Estimates, from a fitted model

# ML-estimated band gap E_g [eV]
LiBTe2 [Fm-3m], 2.18
GdAl3S6, 2.89
Ag2Mo0.15W0.85S4 (silver molybdenum tungsten sulfide), 1.99
Si0.9Ge0.1I4, 2.55
CuGa0.99In0.01S2 (copper gallium indium sulfide) [I-42d], 2.44
Sr4P7 (strontium phosphide), 1.57
LiBr0.97F0.03, 7.41
Ca2Cu0.75Ni0.25O2Cl2, 2.08